formula	functional	remark	Ec − EF at the interface [eV]
In(001)/1L PtSe₂	ML-r2SCAN+rVV10 with HSE06 band edges	this method failed a lab check	0.69
Ir(111)/1L GeS	ML-r2SCAN+rVV10 with HSE06 band edges	this method failed a lab check	1.02
Td-MoTe₂/1L WS₂	ML-r2SCAN+rVV10 with HSE06 band edges	this method failed a lab check	0.95
CoSi₂(110)/1L Sb₂Te₃	ML-r2SCAN+rVV10 with HSE06 band edges	this method failed a lab check	-0.12
Ni(111)/1L MoS₂	ML-r2SCAN+rVV10 with HSE06 band edges	this method failed a lab check	0.77
TaSe₂/1L InSe	ML-r2SCAN+rVV10 with HSE06 band edges	this method failed a lab check	1.41
monolayer phosphorene on Ru(10-11)	ML-r2SCAN+rVV10 with HSE06 band edges	this method failed a lab check	0.55
Ca₂N/1L PbI₂	ML-r2SCAN+rVV10 with HSE06 band edges	this method failed a lab check	0.85
Sb(0001)/1L phosphorene	ML-r2SCAN+rVV10 with HSE06 band edges	this method failed a lab check	0.54
Ni(100)/1L WS₂	ML-r2SCAN+rVV10 with HSE06 band edges	this method failed a lab check	0.86
graphite/1L WSSe (Se side down)	ML-r2SCAN+rVV10 with HSE06 band edges	this method failed a lab check	1.21
monolayer SnSe on VS2	ML-r2SCAN+rVV10 with HSE06 band edges	this method failed a lab check	1.51
TiTe₂/1L GeS	ML-r2SCAN+rVV10 with HSE06 band edges	this method failed a lab check	1.79
TaC(100)/1L HfSe₂	ML-r2SCAN+rVV10 with HSE06 band edges	this method failed a lab check	0.19
Tl(0001)/1L Bi₂Se₃	ML-r2SCAN+rVV10 with HSE06 band edges	this method failed a lab check	-0.89
graphite/1L BiOBr	ML-r2SCAN+rVV10 with HSE06 band edges	this method failed a lab check	-0.17
Cu₃Au(111)/1L MoSSe (S side down)	ML-r2SCAN+rVV10 with HSE06 band edges	this method failed a lab check	0.39
monolayer ZrS2 on ZrSiTe	ML-r2SCAN+rVV10 with HSE06 band edges	this method failed a lab check	0.29
Zn(0001)/1L InSe	ML-r2SCAN+rVV10 with HSE06 band edges	this method failed a lab check	0.21
monolayer arsenene on NbN(100)	ML-r2SCAN+rVV10 with HSE06 band edges	this method failed a lab check	0.34
monolayer MoS2 on PdBi2	ML-r2SCAN+rVV10 with HSE06 band edges	this method failed a lab check	0.24
Sc(0001)/1L HfS₂	ML-r2SCAN+rVV10 with HSE06 band edges	this method failed a lab check	0.34
PtTe₂/1L phosphorene	ML-r2SCAN+rVV10 with HSE06 band edges	this method failed a lab check	0.53
Cu₃Au(111)/1L MoSSe (Se side down)	ML-r2SCAN+rVV10 with HSE06 band edges	this method failed a lab check	0.76